Surrogate-model predictions

formula  functional  remark  result
I4/mmm TiAl3(001) on Fm-3m TaN(100)  ML-estimated r2SCAN+rVV10  -  work of separation (WoS) 2.79 J/m^2
P-3m1 AgScSe2(10-10) on R-3m Bi2GeTe4(0001)  ML-estimated r2SCAN+rVV10  -  work of separation (WoS) 0.28 J/m^2
orthorhombic NiSi(111)/face-centered cubic Pt(111) junction  ML-estimated r2SCAN+rVV10  -  work of separation (WoS) 4.45 J/m^2
TiAl(101) on TaN(110) (rock salt structure)  ML-estimated r2SCAN+rVV10  this method has passed no lab check, and failed one on pairs that react  interfacial cleavage energy 3.81 J/m^2
hexagonal LaZn5(10-10)/spinel ZnRh2O4(100) junction  ML-estimated r2SCAN+rVV10  this method failed a lab check: work of separation  work of separation (WoS) 4.04 J/m^2
P42/mnm SnO2(100) on R-3m KPrTe2(10-14)  ML-estimated r2SCAN+rVV10  -  work of separation (WoS) 0.96 J/m^2
tetragonal Ta2Ni(211)/matlockite-type BaHCl(001) junction  ML-estimated r2SCAN+rVV10  this method failed a lab check: work of separation  work of separation (WoS) 0.8 J/m^2
L12 NbRh3(111)/hexagonal Dy(10-10) junction  ML-estimated r2SCAN+rVV10  -  work of separation (WoS) 3.63 J/m^2